ML-DFT (r2SCAN) predicts that TiSn15O32 in Fmmm has a formation energy of -1.95 eV/atom.
ML-DFT (r2SCAN) gives KBi2Ti2O5S2 in P4/mmm a formation energy of -2.07 eV/atom.
ML-DFT (r2SCAN) gives Bi<sub>2</sub>La<sub>2</sub>MoRh<sub>4</sub>Ti<sub>3</sub> in Imm2 a formation energy of -0.65 eV/atom.
ML-r2SCAN+U gives Ni<sub>3</sub>O<sub>6</sub>Sb in R3 a formation energy of -1.31 eV/atom.